Machine-learning estimates for known or invented materials:

We ran ML-HSE06 on As6 Au2 O1 Rb15 in Im-3m and found that its predicted Eg is 0.00 eV. We ran ML-HSE06 on Mo12 O48 Rh1 Sc7 in P1 and found that its predicted Eg is 3.23 eV. When Ag1 Be1 Cu1 Si1 Te4 in I-4 is calculated with ML-HSE06, the predicted Eg is 1.12 eV. When F2 Mg5 Se4 in Cmcm is calculated with ML-HSE06, the predicted Eg is 3.29 eV.